Approximate values from a learned model for known or invented materials (not calculations)

We ran ML-r2SCAN on InY2C (#166) and found that its predicted band gap is 0.00 eV.